Machine-learning estimates, not calculations

{"formula": "monoclinic ZrO₂", "case": "defect pair of a Cl dopant on an O site and a vanadium interstitial", "xc": "ML-HSE06", "binding energy of the complex (Cl_{O}• + vanadiumᵢ× -> (Cl_{O}-vanadiumᵢ)•, > 0 is attractive) [eV]": 0.24}